Estimates, from a fitted model

# ML-estimated thermal conductivity k [W m⁻¹ K⁻¹]
Hf0.9Y0.1O1.926 = 3.2
Ca0.94Sr0.06F2 = 6.1
Ba3 N2 = 1.1
Ge2 O7 Sm2 = 2.6
O3 Rb4 = 1.2
Al2 Fe1 Te4 (space group Fd-3m) = 1.8
Ag5 Cs1 S3 (space group P42/mnm) = 0.23
Ba1 La2 O6 Pd1 = 2.0
CaLaSeO = 14
Ge3 Se4 = 1.4
Ba1 Gd2 Se4 = 1.2
Ge9 Rb4 = 1.6
ScGeSe3 = 2.8
Er1 O5 Pb2 = 1.8
Ti0.97Zr0.15Ir0.98Sb0.9 = 7.4
Ag3 K1 S2 = 0.47